Surrogate-model predictions

## zinc-blende GaAs, interstitial O with a single Te atom replacing As as its nearest neighbour
ML-estimated HSE06 results
binding energy for E_F pinned at the conduction band's bottom: 0.05 eV

## beta-Si3N4, Sr_Si substitution beside B on the Si site
estimated HSE06 results
binding energy with pair and constituents neutral: 1.73 eV